## single-layer ZrNCl/Td-WTe2 interface
ML-r²SCAN+rVV10 with HSE06 band edges results
remark: this method failed a lab check
electron Schottky barrier: 0.2 eV

## monolayer α-In2Se3 (tetrahedral In down) on TiC(100)
ML-r²SCAN+rVV10 with HSE06 band edges results
remark: this method failed a lab check
electron Schottky barrier: 0.6 eV

## monolayer Bi2Se3 on Zn(10-10)
ML-r²SCAN+rVV10 with HSE06 band edges results
remark: this method failed a lab check
electron Schottky barrier: -0.8 eV

## single-layer PdSe2/CoSi2(111) interface
ML-r²SCAN+rVV10 with HSE06 band edges results
remark: this method failed a lab check
electron Schottky barrier: 1.0 eV

## single-layer GaS/Mo(111) interface
ML-r²SCAN+rVV10 with HSE06 band edges results
remark: this method failed a lab check
electron Schottky barrier: 1.0 eV

## single-layer MoSe2/NiTe2 interface
ML-r²SCAN+rVV10 with HSE06 band edges results
remark: this method failed a lab check
electron Schottky barrier: 0.8 eV

## single-layer GaSe/HfSiS interface
ML-r²SCAN+rVV10 with HSE06 band edges results
remark: this method failed a lab check
electron Schottky barrier: 1.4 eV

## single-layer Bi2Te3/Ru(10-10) interface
ML-r²SCAN+rVV10 with HSE06 band edges results
remark: this method failed a lab check
electron Schottky barrier: -0.5 eV

## single-layer WSSe (Se side down)/Al(110) interface
ML-r²SCAN+rVV10 with HSE06 band edges results
remark: this method failed a lab check
electron Schottky barrier: 0.7 eV

## single-layer SnSe2/Ga(010) interface
ML-r²SCAN+rVV10 with HSE06 band edges results
remark: this method failed a lab check
electron Schottky barrier: 0.4 eV

## monolayer ZrNCl on Sb(0001)
ML-r²SCAN+rVV10 with HSE06 band edges results
remark: this method failed a lab check
electron Schottky barrier: 0.2 eV

## single-layer Sb2Te3/Fe(110) interface
ML-r²SCAN+rVV10 with HSE06 band edges results
remark: this method failed a lab check
electron Schottky barrier: -0.3 eV

## single-layer PdSe2/Cu(100) interface
ML-r²SCAN+rVV10 with HSE06 band edges results
remark: this method failed a lab check
electron Schottky barrier: 0.9 eV

## single-layer α-In2Se3 (tetrahedral In down)/WSi2(110) interface
ML-r²SCAN+rVV10 with HSE06 band edges results
remark: this method failed a lab check
electron Schottky barrier: 0.2 eV

## monolayer GaS on Pb(111)
ML-r²SCAN+rVV10 with HSE06 band edges results
remark: this method failed a lab check
electron Schottky barrier: 0.5 eV

## monolayer GeS on NbS2
ML-r²SCAN+rVV10 with HSE06 band edges results
remark: this method failed a lab check
electron Schottky barrier: 2.2 eV

## single-layer BiOI/PdBi2 interface
ML-r²SCAN+rVV10 with HSE06 band edges results
remark: this method failed a lab check
electron Schottky barrier: -0.5 eV

## single-layer MoS2/HfN(100) interface
ML-r²SCAN+rVV10 with HSE06 band edges results
remark: this method failed a lab check
electron Schottky barrier: 0.3 eV

## single-layer BiOCl/Ta(110) interface
ML-r²SCAN+rVV10 with HSE06 band edges results
remark: this method failed a lab check
electron Schottky barrier: -0.4 eV

## monolayer MoTe2 on Ag(110)
ML-r²SCAN+rVV10 with HSE06 band edges results
remark: this method failed a lab check
electron Schottky barrier: 0.4 eV

## single-layer SnO/In(001) interface
ML-r²SCAN+rVV10 with HSE06 band edges results
remark: this method failed a lab check
electron Schottky barrier: 1.7 eV

## single-layer SnS/Ca2N interface
ML-r²SCAN+rVV10 with HSE06 band edges results
remark: this method failed a lab check
electron Schottky barrier: 0.9 eV

## monolayer MoSSe (S side down) on Ti2CCl2
ML-r²SCAN+rVV10 with HSE06 band edges results
remark: this method failed a lab check
electron Schottky barrier: 0.4 eV

## single-layer GaS/WSi2(110) interface
ML-r²SCAN+rVV10 with HSE06 band edges results
remark: this method failed a lab check
electron Schottky barrier: 0.6 eV

## single-layer WS2/Os(0001) interface
ML-r²SCAN+rVV10 with HSE06 band edges results
remark: this method failed a lab check
electron Schottky barrier: 0.7 eV

## single-layer MoSSe (S side down)/VN(100) interface
ML-r²SCAN+rVV10 with HSE06 band edges results
remark: this method failed a lab check
electron Schottky barrier: 0.2 eV

## single-layer MoSSe (Se side down)/TiN(110) interface
ML-r²SCAN+rVV10 with HSE06 band edges results
remark: this method failed a lab check
electron Schottky barrier: 0.5 eV

## single-layer GeS/HfTe2 interface
ML-r²SCAN+rVV10 with HSE06 band edges results
remark: this method failed a lab check
electron Schottky barrier: 1.7 eV

## monolayer GeSe on Pt(111)
ML-r²SCAN+rVV10 with HSE06 band edges results
remark: this method failed a lab check
electron Schottky barrier: 1.0 eV

## single-layer BiOCl/Ru(10-10) interface
ML-r²SCAN+rVV10 with HSE06 band edges results
remark: this method failed a lab check
electron Schottky barrier: -0.3 eV

## single-layer SnSe2/Ir(111) interface
ML-r²SCAN+rVV10 with HSE06 band edges results
remark: this method failed a lab check
electron Schottky barrier: 0.1 eV

## single-layer ZrS3/W(111) interface
ML-r²SCAN+rVV10 with HSE06 band edges results
remark: this method failed a lab check
electron Schottky barrier: 0.0 eV